According to ML-r²SCAN, the a-HfO2–crystalline TaTiC2 interface, interfacial oxygen 2 nm⁻² (remark: a learned potential made the glass; this method failed a lab check) has an effective metal work function of 5.28 eV. At the ML-r²SCAN level, the (11-1) Al9Mn3Sc2 surface [C2/c, No. 15] shows an E_surf of 1.56 J/m². At the ML-r²SCAN level, PuCe3Ca4N8 [R-3m, No. 166] shows a hole effective mass of 2.01 m_0. At the ML-r2SCAN+rVV10 level, Pt5Se4(001) on a CuGaS2(110) substrate (remark: this method failed a lab check) shows a work per unit area to separate the interface into two free surfaces of 0.68 J/m². According to ML-r²SCAN, crystalline LuAlN2 on amorphous ZrO2 with 2 O/nm² between them (remark: a learned potential made the glass) has a work of separation with slabs frozen at the interface geometry of 4.35 J/m². According to ML-HSE06, the point defect F_O in yttrium aluminium monoclinic (Al2Y4O9) (remark: further charges may be stable) has a (-/0) level relative to the valence band maximum of 5.70 eV. At the ML-r2SCAN with HSE06 band edges level, the point defect Nb_K in K2Co3V2O10H2 [C2/m, No. 12] (remark: further charges may be stable) shows a (-/0) level relative to the valence band maximum of 3.34 eV. According to ML-r²SCAN, the (100) surface of Cu3Pt5 [Cmmm] has a r²SCAN adsorption energy of N of 0.50 eV. According to ML-r2SCAN+rVV10, Fm-3m NdSe(100) on P2/c YTaO4(010) (remark: this method failed a lab check) has a work per unit area to separate the interface into two free surfaces of 0.76 J/m². At the ML-r2SCAN+rVV10 level, Ir(001) on HfGeO4(001) (scheelite structure) (remark: this method failed a lab check) shows a reversible work per unit area to separate the interface into two free surfaces of 1.63 J/m². At the ML-r²SCAN level, a single Sr ↔ Ru site swap in RuSrF6 [R-3, No. 148] (charge: 0) shows an energy required to interchange two atoms on nearby lattice sites of 3.77 eV. At the ML-r2SCAN with HSE06 band edges level, Ti2In5 on top of β-Ga2O3(100) (remark: this method failed a lab check) shows a φBn of 0.32 eV. According to ML-r²SCAN, Ga6Ag2P4Se3S [Cm] has a static dielectric constant of 11.3. At the ML-r²SCAN level, MgLa2O2Se2 [P-4m2, No. 115] (remark: without LO-TO splitting) shows a highest Γ-point phonon frequency of 479 cm-1. At the ML-r²SCAN level, amorphous Si54Zn27Al19 oxide (remark: a learned potential made the glass) shows a dielectric constant κ (static) of 6.27. According to ML-r2SCAN+rVV10, CaSn3Te4RuS2 [P61] has a bulk modulus K of 39.9 GPa. At the ML-r²SCAN level, Y5BiTe3S3O4 [I4/mcm] shows a static dielectric constant of 37.9. At the ML-r2SCAN+U level, the (10-1) surface of ZnGaOF3 [P21/m] shows an ionization energy of 7.85 eV. At the ML-r2SCAN with HSE06 band edges level, interstitial Cs in CsK2(O2)3 [P6/mmm] (remark: further charges may be stable) shows a (0/+) level relative to the valence band maximum of 1.56 eV. According to ML-r2SCAN+rVV10, the V-terminated aluminium diboride-structured VB2(0001)–Pt(001) interface (remark: this method failed a lab check) has a reversible work per unit area to separate the interface into two free surfaces of 6.11 J/m². At the ML-r²SCAN level, Pd4TiZr2As4 [Pm, No. 6] shows an estimated bandgap energy of 0.00 eV. According to ML-RPBE, the (11-20) Al3Be2As3Se2 surface [R3m, No. 160] has a DFT-RPBE adsorption energy E_ads of N of 0.85 eV. At the ML-r2SCAN+rVV10 level, TeS [P212121, No. 19] (remark: without LO-TO splitting) shows a highest Γ-point phonon frequency of 349 cm-1. According to ML-r2SCAN+rVV10 with HSE06 band edges, the HfW2(100)/NaInSe2(11-20) interface (remark: this method failed a lab check) has a φBn of -0.02 eV.